Learned estimates of DFT results for real and hypothetical materials (not calculations)

crystal & symmetry & system & functional & remark & result \\
\hline
rhombohedral CaMgC2O6 & R-3, #148 & Li atom occupying a Mg lattice site & ML-HSE06 & further charges may be stable & transition level below conduction band (+1/0) 6.75 eV \\
hexagonal La3SeO9Nd & P63, #173 & - & ML-r2SCAN & - & largest shear thickness coupling k2 1.2 % \\
orthorhombic Ni6MgLa5 & Immm, #71 & - & ML-r2SCAN & - & elastic constant (C33) 82 GPa \\
SrWO4(001) [I41/a] deposited on KMgF3(100) [Pm-3m] & - & - & ML-r2SCAN+rVV10 with HSE06 band edges & - & conduction offset (film less substrate) -2.51 eV \\
monoclinic MnNb2Ti3 & P21/m, #11 & - & ML-r2SCAN & - & resistivity times mean free path along worst axis 20.4 ×10⁻¹⁶ Ω m² \\
monoclinic Mn5Zr & C2/m, #12 & - & ML-r2SCAN & - & absorption of a small sphere in water (700 to 1350 nm) 4.31 μm²/μm³ \\
cubic PdNi7Mg24O32 & Pm-3m, #221 & calculated at 300 K & ML-r2SCAN+U & - & four phonon percent of heat carrying phonons scattering 3.89 \\
monoclinic Sc2S3O12 & P21/c, #14 & - & ML-r2SCAN+rVV10 & - & elastic constant (C12) 27 GPa \\